La(111) on Mo2C(110) (ζ-Fe2N structure)
functional: ML-r2SCAN+rVV10
remark: this method failed a lab check
interface separation energy: 3.36 J/m^2

Hf2LaPd4Sb4 [Pm, #6]
functional: ML-r²SCAN
bulk modulus B: 106 GPa